ML-r2SCAN+rVV10 with HSE06 band edges predicts that the Ir (001)/MgTiO3 (10−14) interface has a φ_Bn of 1.66 eV.
ML-r2SCAN+rVV10 with HSE06 band edges gives the CuPd (110)/ZnTiO3 (10−14) interface a φ_Bn of 1.66 eV.
ML-r2SCAN+rVV10 with HSE06 band edges gives Co(0001) on SiC(10−10) (4H structure) a φ_Bn of 1.64 eV.
ML-r2SCAN+rVV10 with HSE06 band edges gives the In (101)/4H-structured SiC (10−10) interface a φ_Bn of 1.63 eV.
ML-r2SCAN+rVV10 with HSE06 band edges gives the CuZn (110)/corundum-structured In2O3 (11−20) interface a φ_Bn of -0.44 eV.
ML-r2SCAN+rVV10 with HSE06 band edges predicts that the Pt (001)/La2O3 (0001) interface has a φ_Bn of 3.01 eV.
ML-r2SCAN+rVV10 with HSE06 band edges gives the Ir (001)/BaF2 (110) interface a φ_Bn of 4.33 eV.
ML-r2SCAN+rVV10 with HSE06 band edges predicts that the Ta (110)/β-silicon nitride-structured Si3N4 (0001) interface has a φ_Bn of 3.46 eV.
ML-r2SCAN+rVV10 with HSE06 band edges predicts that the Tl (0001)/AlPO4 (10−12) interface has a φ_Bn of 2.04 eV.
ML-r2SCAN+rVV10 with HSE06 band edges gives the Cu (001)/β-gallia-structured Ga2O3 (100) interface a φ_Bn of 0.43 eV.
ML-r2SCAN+rVV10 with HSE06 band edges gives the Pb (001)/YF3 (010) interface a φ_Bn of 3.46 eV.
ML-r2SCAN+rVV10 with HSE06 band edges predicts that the Cu3Au (111)/corundum-structured In2O3 (01−12) interface has a φ_Bn of 0.06 eV.
ML-r2SCAN+rVV10 with HSE06 band edges gives Ir(001) on Si-ended La2SiO5(010) (X1 oxyorthosilicate structure) a φ_Bn of 2.91 eV.
ML-r2SCAN+rVV10 with HSE06 band edges predicts that the Pd (111)/Ta2O5 (100) interface has a φ_Bn of 1.12 eV.
ML-r2SCAN+rVV10 with HSE06 band edges gives TiAl(101) on Si3N4(10−10) (β-silicon nitride structure) a φ_Bn of 3.07 eV.
ML-r2SCAN+rVV10 with HSE06 band edges predicts that the CuAu (101)/CeO2 (111) interface has a φ_Bn of 0.86 eV.
ML-r2SCAN+rVV10 with HSE06 band edges predicts that the Sn (100)/KTaO3 (110) interface has a φ_Bn of -0.53 eV.
ML-r2SCAN+rVV10 with HSE06 band edges predicts that Pt(001) on ZrO2-ended BaZrO3(001) (cubic perovskite structure) has a φ_Bn of 2.36 eV.
ML-r2SCAN+rVV10 with HSE06 band edges predicts that Pb(111) on BeAl2O4(100) (olivine structure) has a φ_Bn of 4.86 eV.
ML-r2SCAN+rVV10 with HSE06 band edges gives V(110) on Zr-ended SrZrO3(010) (orthorhombic perovskite structure) a φ_Bn of 1.21 eV.
ML-r2SCAN+rVV10 with HSE06 band edges gives the Ru (0001)/Ti-terminated CaTiO3 (010) interface a φ_Bn of 0.59 eV.
ML-r2SCAN+rVV10 with HSE06 band edges predicts that the Re (0001)/MgTiO3 (0001) interface has a φ_Bn of 1.21 eV.
ML-r2SCAN+rVV10 with HSE06 band edges gives the NiAl (110)/YVO4 (110) interface a φ_Bn of 0.31 eV.
ML-r2SCAN+rVV10 with HSE06 band edges predicts that Pd(111) on InTaO4(−111) (wolframite structure) has a φ_Bn of 2.54 eV.